Throughout this document, values are a machine-learned model's estimates of what the named functional would produce, not calculations or measurements. Some random noise has been added.

Entry for an Ag-on-Cd substitution paired with a Mg-on-Cd substitution in zinc-blende cadmium telluride: ML-predicted HSE06 binding energy Eb for neutral pair from neutral constituents (positive = bound) = about 0.6 eV.
For a system consisting of Br on O's site next to interstitial F in β-Ga2O3 (C2/m), the ML-predicted HSE06 binding energy (positive means attraction) for neutral pair from neutral constituents is 1.9 eV.
For P on Zn's site next to interstitial Na in wurtzite ZnO (P63mc), ML-predicted HSE06 gives the association energy for neutral pair from neutral constituents (positive if bound) as 0.7 eV.
With ML-predicted HSE06, the binding energy (positive if they attract) (between neutral defects) for an oxygen interstitial neighboring fluorine at an interstitial site (Oᵢ–Fᵢ) in rock salt magnesium oxide is about 0.94 eV.
The table lists the ML-predicted HSE06 binding energy (positive if they attract) (between neutral defects) for a vacancy of Sb next to Na on Ga's site in zinc-blende GaSb (F-43m) as 1.9 eV.
For a pair of adjacent defects in WSe2 monolayer comprising substitutional Si on the Se site and one C atom adsorbed on the sheet, the binding energy (separated minus paired, all defects neutral) at the ML-predicted HSE06 level of theory is 2.96 eV.
As for the Na$_{i}$–Bi$_{Si}$ pair in beta-silicon nitride, the binding energy E$_b$ (neutral pair from neutral constituents, energy cost of separating the pair) with ML-predicted HSE06 comes out at 0.96 eV.
